Machine-learning estimates, not calculations

{"formula": "monoclinic hafnium zirconate (HfZrO4)", "sg": "Pc", "case": "Ta replacing Hf next to Fe at an interstitial site, chemically ordered alloy", "xc": "ML-HSE", "remark": "shallow levels aren't counted", "(+4/+3) defect level above the top of the valence band [eV]": 1.61}
{"formula": "rhombohedral LaAlO3", "sg": "R-3c", "case": "Ag on Al's site next to Cl on O's site", "xc": "surrogate HSE", "remark": "shallow levels aren't counted", "(+2/+1) defect level above the top of the valence band [eV]": 0.28}
{"formula": "zinc-blende boron monoarsenide", "case": "F replacing As next to P replacing As", "xc": "ML-estimated HSE", "remark": "shallow levels aren't counted", "(-1/-2) defect level above the top of the valence band [eV]": 1.65}
{"formula": "wurtzite AlN", "sg": "P63mc", "case": "B on Al's site next to La on Al's site", "xc": "ML-HSE", "remark": "shallow levels aren't counted", "(+2/+1) defect level above the top of the valence band [eV]": 0.03}
{"formula": "hexagonal lanthanum sesquioxide", "case": "O-on-La antisite next to Zn replacing La", "xc": "surrogate HSE", "remark": "shallow levels aren't counted", "(+4/+3) defect level above the top of the valence band [eV]": 0.44}
{"formula": "diamond cubic elemental silicon", "sg": "Fd-3m", "case": "F at an interstitial site next to Na at an interstitial site", "xc": "ML-HSE", "remark": "shallow levels aren't counted", "(+2/0) defect level above the top of the valence band [eV]": 0.32}
{"formula": "monoclinic hafnium(IV) oxide", "case": "Re replacing Hf next to Sn replacing Hf", "xc": "surrogate HSE", "remark": "shallow levels aren't counted", "(+1/0) defect level above the top of the valence band [eV]": 3.77}
{"formula": "β-Si3N4", "sg": "P63/m", "case": "Ge on Si's site next to Li on Si's site", "xc": "surrogate HSE", "remark": "shallow levels aren't counted", "(-3/-5) defect level above the top of the valence band [eV]": 5.74}
{"formula": "wurtzite zinc monoxide", "sg": "P63mc", "case": "vacant Zn site next to Co at an interstitial site", "xc": "ML-predicted HSE", "remark": "shallow levels aren't counted", "(+1/0) defect level above the top of the valence band [eV]": 1.17}
{"formula": "cubic carbon (C)", "sg": "Fd-3m", "case": "As on a lattice site next to Re on a lattice site", "xc": "ML-predicted HSE", "remark": "shallow levels aren't counted", "(+3/+2) defect level above the top of the valence band [eV]": 0.98}
{"formula": "alpha-quartz silicon(IV) oxide", "case": "Fe replacing Si next to Sr replacing Si", "xc": "surrogate HSE", "remark": "shallow levels aren't counted", "(+2/+1) defect level above the top of the valence band [eV]": 0.52}
{"formula": "cubic diindium trioxide", "case": "I replacing O next to La replacing In", "xc": "estimated HSE", "remark": "shallow levels aren't counted", "(+4/+3) defect level above the top of the valence band [eV]": 0.18}
{"formula": "monoclinic ZrO2", "sg": "P21/c", "case": "Ga on Zr's site next to interstitial vanadium (V, which isn't a vacancy)", "xc": "ML-HSE", "remark": "shallow levels aren't counted", "(-2/-3) defect level above the top of the valence band [eV]": 5.2}
{"formula": "rutile TiO2", "sg": "P42/mnm", "case": "Mg on Ti's site next to Na on Ti's site", "xc": "estimated HSE", "remark": "shallow levels aren't counted", "(0/-1) defect level above the top of the valence band [eV]": 0.39}
{"formula": "θ-aluminum(III) oxide", "case": "Br replacing O next to N replacing O", "xc": "ML-HSE", "remark": "shallow levels aren't counted", "(0/-2) defect level above the top of the valence band [eV]": 6.57}
{"formula": "zircon-type hafnium(IV) silicate", "case": "Be replacing Hf next to Be replacing Si", "xc": "ML-HSE", "remark": "shallow levels aren't counted", "(-3/-4) defect level above the top of the valence band [eV]": 2.97}
{"formula": "tetragonal strontium titanium trioxide", "sg": "I4/mcm", "case": "I replacing O next to Na replacing Sr", "xc": "surrogate HSE", "remark": "shallow levels aren't counted", "(+2/0) defect level above the top of the valence band [eV]": 0.79}
{"formula": "CuAu-I ordered InGaAs2", "case": "Fe replacing Ga next to N replacing As, chemically ordered alloy", "xc": "estimated HSE", "remark": "shallow levels aren't counted", "(0/-1) defect level above the top of the valence band [eV]": 0.27}
{"formula": "4H-carborundum", "case": "B replacing Si next to N at an interstitial site", "xc": "estimated HSE", "remark": "shallow levels aren't counted", "(+2/+1) defect level above the top of the valence band [eV]": 0.27}
{"formula": "zinc-blende aluminium arsenide", "sg": "F-43m", "case": "P replacing Al next to a vacant As site", "xc": "estimated HSE", "remark": "shallow levels aren't counted", "(+3/+2) defect level above the top of the valence band [eV]": 0.17}
{"formula": "cubic ceric oxide", "case": "Mo replacing Ce next to Mo replacing Ce", "xc": "ML-estimated HSE", "remark": "shallow levels aren't counted", "(+2/+1) defect level above the top of the valence band [eV]": 2.74}
{"formula": "cubic boron nitride", "case": "N-on-B antisite next to Mn at an interstitial site", "xc": "estimated HSE", "remark": "shallow levels aren't counted", "(+2/+1) defect level above the top of the valence band [eV]": 1.54}
{"formula": "wurtzite beryllium monoxide", "case": "Cl replacing O next to Zn replacing Be", "xc": "estimated HSE", "remark": "shallow levels aren't counted", "(-1/-3) defect level above the top of the valence band [eV]": 9.36}
{"formula": "α-quartz GeO2", "sg": "P3121", "case": "C on Ge's site next to O on Ge's site", "xc": "ML-predicted HSE", "remark": "shallow levels aren't counted", "(0/-1) defect level above the top of the valence band [eV]": 4.3}
{"formula": "beta-Ga2O3", "sg": "C2/m", "case": "interstitial Co next to interstitial Co", "xc": "ML-estimated HSE", "remark": "shallow levels aren't counted", "(+2/0) defect level above the top of the valence band [eV]": 4.12}
{"formula": "zinc-blende gallium monoarsenide", "sg": "F-43m", "case": "As-on-Ga antisite next to In replacing Ga", "xc": "ML-HSE", "remark": "shallow levels aren't counted", "(+1/0) defect level above the top of the valence band [eV]": 0.81}
{"formula": "tungstenite (tungsten(IV) sulfide)", "sg": "P63/mmc", "case": "Al replacing W next to Se replacing S", "xc": "ML-HSE", "remark": "shallow levels aren't counted", "(-2/-3) defect level above the top of the valence band [eV]": 1.02}
{"formula": "cubic Y2O3", "sg": "Ia-3", "case": "Hf on Y's site next to La on Y's site", "xc": "ML-estimated HSE", "remark": "shallow levels aren't counted", "(+2/+1) defect level above the top of the valence band [eV]": 0.15}
{"formula": "MgO", "sg": "Fm-3m", "case": "Ga on O's site next to interstitial Li", "xc": "ML-predicted HSE", "remark": "shallow levels aren't counted", "(+1/0) defect level above the top of the valence band [eV]": 3.26}
{"formula": "ZrSiO4", "sg": "I41/amd", "case": "Hf on Si's site next to Re on Si's site", "xc": "surrogate HSE", "remark": "shallow levels aren't counted", "(0/-1) defect level above the top of the valence band [eV]": 5.33}
{"formula": "cubic calcium difluoride (CaF2)", "sg": "Fm-3m", "case": "Na replacing Ca next to Si replacing Ca", "xc": "ML-estimated HSE", "remark": "shallow levels aren't counted", "(+2/+1) defect level above the top of the valence band [eV]": 0.75}
{"formula": "2H-MoS2", "sg": "P63/mmc", "case": "B on Mo's site next to Cl on S's site", "xc": "ML-HSE", "remark": "shallow levels aren't counted", "(-1/-2) defect level above the top of the valence band [eV]": 0.93}